ML estimates (not first-principles results):

Calculations on melt-quenched amorphous Si-Al-O-N (cation ratio Si:Al = 75:25, N/(N+O) = 0.14) with ML-r2SCAN+rVV10 (remark: a learned potential made the glass) yield an E-modulus of 99 GPa. With ML-r²SCAN, we obtain for a-Fe–Ta–Si–B (59 at.% Fe, 10 at.% Ta, 14 at.% Si and 17 at.% B) (remark: a learned potential made the glass; the modulus is about 15% above a fully relaxed glass's) an E-modulus of 178 GPa. With ML-r2SCAN+rVV10, we obtain for melt-quenched amorphous Si0.366C0.634:H (29 at.% H, ρ = 3.063 g/cm³) (remark: a learned potential made the glass) an E-modulus of 354 GPa. Calculations on melt-quenched amorphous TeNbOx (Te:Nb = 73:27) with ML-r2SCAN+rVV10 (remark: a learned potential made the glass) yield an E-modulus of 53 GPa. Calculations on melt-quenched amorphous Ge–As–Te–Se (27 at.% Ge, 14 at.% As, 45 at.% Te and 14 at.% Se) with ML-r2SCAN+rVV10 (remark: a learned potential made the glass) yield an E-modulus of 21 GPa. With ML-r2SCAN+rVV10, we obtain for amorphous Zn52Si27Mo12Ti9 oxide (remark: a learned potential made the glass) an E-modulus of 77 GPa. With ML-r2SCAN+rVV10, we obtain for amorphous Si58Mo16Ti15B11 oxide (remark: a learned potential made the glass) an E-modulus of 54 GPa. With ML-r2SCAN+rVV10, we obtain for melt-quenched amorphous KSnZnOx (K:Sn:Zn = 51:26:23) (remark: a learned potential made the glass) an E-modulus of 46 GPa. With ML-r2SCAN+rVV10, we obtain for melt-quenched amorphous Si-Ca-O-N (cation ratio Si:Ca = 57:43, N/(N+O) = 0.46) (remark: a learned potential made the glass) an E-modulus of 109 GPa. With ML-r2SCAN+rVV10, we obtain for melt-quenched amorphous Ge–Sb–Se–S (28 at.% Ge, 39 at.% Sb, 20 at.% Se and 13 at.% S) (remark: a learned potential made the glass) an E-modulus of 31 GPa. Calculations on a-Ta–Mg–Al (59 at.% Ta, 28 at.% Mg and 13 at.% Al) with ML-r²SCAN (remark: a learned potential made the glass; the modulus is about 15% above a fully relaxed glass's) yield an E-modulus of 105 GPa. Calculations on amorphous Se44Zn38Si18 oxide with ML-r2SCAN+rVV10 (remark: a learned potential made the glass) yield an E-modulus of 50 GPa.